Estimates from a network trained on simulations (not first-principles results):

ML-r2SCAN on a learned potential's paths run on orthorhombic In2WO7 (Pna21), migration of the In vacancy, ion charge: 3, path: the easiest finished: E_mig = 1.85 eV
ML-r2SCAN on a learned potential's paths run on Sb2SiSe5 (P-1), Sb migration by the vacancy mechanism, charge: 2, path: the easiest finished: E_mig = 0.85 eV